Learned estimates of DFT results

Formula & Method & Remark & CBO (barrier for electrons) [eV] \\
\hline
amorphous Sn$_{0.9}$Tb$_{0.1}$O$_{1.95}$/GaN insulator-semiconductor interface & ML-r2SCAN with hybrid band edges & a learned potential made the glass; this method failed a lab check; 4f levels left out & -1.03 \\
amorphous La$_{0.7}$Ta$_{0.3}$O$_{1.8}$/4H-SiC insulator-semiconductor interface & ML-r2SCAN with hybrid band edges & a learned potential made the glass; this method failed a lab check & 0.40 \\
amorphous Ga0.8Hf0.2O1.5 on 4H-SiC & ML-r2SCAN with hybrid band edges & a learned potential made the glass; this method failed a lab check & -0.57 \\
amorphous Ti$_{0.9}$P$_{0.1}$O$_{2.05}$/GaN insulator-semiconductor interface & ML-r2SCAN with hybrid band edges & a learned potential made the glass; this method failed a lab check & 0.81 \\
amorphous B$_{0.9}$Be$_{0.1}$O$_{1.45}$/InGaAs$_2$ insulator-semiconductor interface & ML-r2SCAN with hybrid band edges & a learned potential made the glass; this method failed a lab check & 5.08 \\
amorphous Si$_{0.8}$Sc$_{0.2}$O$_{1.16}$N$_{0.5}$/1L MoSe$_2$ insulator-semiconductor interface & ML-r2SCAN with hybrid band edges & a learned potential made the glass; this method failed a lab check & 2.07 \\
amorphous TiO$_{1.71}$N$_{0.19}$/1L WS$_2$ insulator-semiconductor interface & ML-r2SCAN with hybrid band edges & a learned potential made the glass; this method failed a lab check & -0.07 \\
amorphous Zn0.9Si0.1O1.1 on Si & ML-r2SCAN with hybrid band edges & a learned potential made the glass; this method failed a lab check & -0.61 \\
amorphous BErO$_3$/4H-SiC insulator-semiconductor interface & ML-r2SCAN with hybrid band edges & a learned potential made the glass; this method failed a lab check; 4f levels left out & 1.40 \\
amorphous Nb$_{0.8}$Lu$_{0.2}$O$_{2.3}$/GaN insulator-semiconductor interface & ML-r2SCAN with hybrid band edges & a learned potential made the glass; this method failed a lab check & 0.89 \\
amorphous Al$_{0.5}$Ta$_{0.5}$O$_{1.71}$N$_{0.19}$/InGaP$_2$ insulator-semiconductor interface & ML-r2SCAN with hybrid band edges & a learned potential made the glass; this method failed a lab check & 1.48 \\
amorphous Hf$_{0.9}$Ca$_{0.1}$O$_{1.9}$/GaN insulator-semiconductor interface & ML-r2SCAN with hybrid band edges & a learned potential made the glass; this method failed a lab check & 1.93 \\
amorphous Ca$_{0.6}$P$_{0.4}$O$_{1.6}$/GaN insulator-semiconductor interface & ML-r2SCAN with hybrid band edges & a learned potential made the glass; this method failed a lab check & 3.08 \\
amorphous Ge0.8Ta0.2O2.1 on InAlAs2 & ML-r2SCAN with hybrid band edges & a learned potential made the glass; this method failed a lab check & 0.94 \\
amorphous Zr$_{0.8}$Be$_{0.2}$O$_{1.8}$/Si insulator-semiconductor interface & ML-r2SCAN with hybrid band edges & a learned potential made the glass; this method failed a lab check & 1.24 \\
amorphous Ti$_{0.9}$Nb$_{0.1}$O$_{2.05}$/1L WS$_2$ insulator-semiconductor interface & ML-r2SCAN with hybrid band edges & a learned potential made the glass; this method failed a lab check & -0.02 \\
amorphous Sc$_{0.8}$Ga$_{0.2}$O$_{0.91}$N$_{0.39}$/4H-SiC insulator-semiconductor interface & ML-r2SCAN with hybrid band edges & a learned potential made the glass; this method failed a lab check & 0.10 \\
amorphous B$_{0.9}$Sn$_{0.1}$O$_{1.45}$/InAs insulator-semiconductor interface & ML-r2SCAN with hybrid band edges & a learned potential made the glass; this method failed a lab check & 4.37 \\
amorphous Dy2Si2O7 on Ga2AsP & ML-r2SCAN with hybrid band edges & a learned potential made the glass; this method failed a lab check; 4f levels left out & 2.36 \\
amorphous Nb0.9Ta0.1O2.5 on monolayer MoTe2 & ML-r2SCAN with hybrid band edges & a learned potential made the glass; this method failed a lab check & -0.26 \\
amorphous Lu$_2$Zn$_2$O$_5$/GaN insulator-semiconductor interface & ML-r2SCAN with hybrid band edges & a learned potential made the glass; this method failed a lab check & 0.31 \\
amorphous Ga$_{0.8}$Si$_{0.2}$O$_{0.97}$N$_{0.42}$/GaN insulator-semiconductor interface & ML-r2SCAN with hybrid band edges & a learned potential made the glass; this method failed a lab check & 0.73 \\
amorphous SiYO$_4$/Si insulator-semiconductor interface & ML-r2SCAN with hybrid band edges & a learned potential made the glass; this method failed a lab check & 2.17 \\
amorphous Sr$_{0.8}$In$_{0.2}$O$_{1.1}$/SiGe$_3$ insulator-semiconductor interface & ML-r2SCAN with hybrid band edges & a learned potential made the glass; this method failed a lab check & 0.97 \\